Estimated by a model fitted to DFT

At the ML-estimated HSE level, As on Si's site next to interstitial vanadium (V, which isn't a vacancy) in diamond cubic Si (Fd-3m) shows a binding energy (energy released on pairing) for neutral pair from neutral constituents of 0.49 eV.

According to ML-HSE06, a complex of Ba substituting for Ga and Be on the In site in CuAu-I ordered InGaAs2 (P-4m2) (an ordered alloy) (remark: shallow levels aren't counted) has an energy of the 0/-1 transition below the conduction band bottom of 0.16 eV.